Rough figures, taken from calculations and perturbed at random

Formula; Symmetry; Case; Theory; Remark; Result
monoclinic hafnium dioxide; -; (Lu_Hf + Lu_Hf) complex; approximate HSE06 hybrid DFT; "the host may rearrange around Lu_Hf–Lu_Hf(+1); a lower state of Lu_Hf–Lu_Hf(+1) may be missing"; binding energy (positive if they attract) (Fermi level at the host's own trapped hole's level) 1.43 eV
diamond cubic silicon; Fd-3m, cubic; (H_i + P_Si) complex; approximate HSE06 hybrid DFT; -; binding energy (positive if they attract) (between neutral defects) 1.41 eV